# Properties predicted by machine learning for known or invented materials (not calculations)

[ML-r²SCAN] Mo₄N₃ in C2/m, monoclinic: bulk modulus K = 330 GPa
[ML-r²SCAN] ZnRhNi₆ in P4/mmm, tetragonal: bulk modulus K = 207 GPa